Neural-network predictions for real and hypothetical materials (not simulated directly)

ML-HSE06 predicts that tetragonal TaMo2W2O12 in I4/mmm has a predicted energy gap of 0.00 eV. ML-r²SCAN predicts that Au3Hf on a HfSiO4 substrate, with 2 O/nm² at the interface (remark: a learned potential made the glass) has an unrelaxed interfacial separation energy per unit area of 2.00 J m-2. ML-r2SCAN+rVV10 with HSE06 band edges gives a Pm(0001) (P6_3/mmc) contact on GeO2(10-10) (P3_121) (remark: this method failed a lab check; 4f levels left out) an n-type SBH of 0.32 eV. ML-r²SCAN gives non-crystalline As22In23P55 (remark: a learned potential made the glass) a low-frequency dielectric constant of 15.6. ML-r2SCAN+U predicts that tetragonal NbVCr2W2O12 in P-42_1m (remark: without LO-TO splitting) has a top zone-centre optical mode of 844 1/cm. ML-PBEsol predicts that hexagonal Ga4Al3 in P6/mmm has a rigidity modulus of 14.4 GPa. ML-r2SCAN+rVV10 predicts that 2L-Hf2PtSe2 (remark: this method failed a lab check) has an ideal work of separation of 0.376 J m-2. ML-r2SCAN+rVV10 gives non-crystalline Sn15As9Se76 (remark: a learned potential made the glass) a Young's modulus of elasticity of 15.6 GPa. ML-r²SCAN predicts that the InGaAs2(001)–BaSi interface has an interfacial energy σ of -0.83 J m-2. ML-r²SCAN predicts that the tetragonal TlCu4Te3 (110) surface in P4/mmm has a workfunction of 4.67 eV. ML-r²SCAN gives orthorhombic Ba5Sb2O10 in Cmc2_1 a mh of 12.3 m_0. ML-r2SCAN+rVV10 predicts that the (211) surface of Zn8B12O25 in P-43m (from the bulk band edges) has an ionization energy of 7.32 eV. ML-r²SCAN predicts that CoPt on GaN(000-1) has an interfacial energy σ of 1.35 J m-2. an ML model of a learned potential predicts that non-crystalline Ge0.67Y0.24Sc0.09O1.117N0.479 has a mass per unit volume of 4.37 g/cm3. ML-r²SCAN predicts that orthorhombic CaDy2O4 in Pnma has an optical permittivity ε_opt of 3.95. ML-r²SCAN gives a-Mo66Si34 (remark: a learned potential made the glass; the modulus is about 15% above a fully relaxed glass's) a Young's modulus of elasticity of 206 GPa. ML-r2SCAN+rVV10 with HSE06 band edges gives P4/nmm SnO(001) on I41/a BaMoO4(001) a valence band lineup (film measured from the substrate) of 3.69 eV. ML-r²SCAN predicts that AlV on a SiO2 substrate (remark: a learned potential made the glass; this method failed a lab check) has a metal gate effective work function of 3.98 eV. ML-r2SCAN+rVV10 predicts that non-crystalline 41.4TiO2-14.9Al2O3-25.3ZrO2-18.4SiO2 (mol%) (remark: a learned potential made the glass) has a density (d) of 3.83 g/cm3. ML-r2SCAN+rVV10 predicts that I41md TaP(001) on C2/m TaSb2(10-1) (remark: this method failed a lab check) has a work of separation W_sep of 2.84 J m-2. ML-r2SCAN+rVV10 predicts that non-crystalline Ge40Ag16Te19S25 (remark: a learned potential made the glass) has a density (d) of 5.28 g/cm3. ML-r²SCAN gives K12Nb3BiAu4O22 in C2/c a CBM effective mass of 2.20 m_0. ML-r²SCAN gives rhombohedral Ag6Cd3As4Se9S3 in R3 a B0 of 38.8 GPa. ML-r²SCAN predicts that trigonal LaScNa2Ge2 in P-3m1 has a ħω_p of 0.95 eV. ML-r²SCAN predicts that a-SiO2/(Ho,Dy)Ox/a-HfO2 (Ho:Dy = 75:25 in the interlayer) (remark: a learned potential made the glass; this method failed a lab check; the HfO2 is largely crystalline) has a threshold-voltage change (ΔVTH) of -0.352 V. ML-r²SCAN gives rhombohedral Mg4PdAg2 in R-3m a ħω_p of 6.31 eV. ML-r²SCAN predicts that the rhombohedral Nb3Si3SbP2 (01-15) surface in R-3m has a surface formation energy of 1.28 J m-2. ML-r2SCAN+rVV10 with HSE06 band edges predicts that Ru(0001) bonded to rutile-structured SnO2(100) has an n-type SBH of 0.06 eV. ML-r2SCAN+rVV10 predicts that C5H9LaO4 in Ibam has a CBM effective mass of 4.8 m_0. ML-r²SCAN predicts that the tetragonal CaCN (110) surface in P4/nmm has a workfunction of 2.23 eV. ML-r²SCAN gives Ir2Cu3Zn8Al6 in R-3m an electron-phonon resistivity at 300 K of 15.3 μΩ-cm. ML-HSE06 + spin-orbit coupling predicts that the Al0.875Ga0.125As0.625P0.375/AlGaAs (Al fraction 0.625) heterojunction, (001) orientation, at the in-plane lattice constant of In0.125Ga0.875As (remark: this method failed a lab check) has a conduction band lineup (second layer measured from the first layer) of 0.33 eV.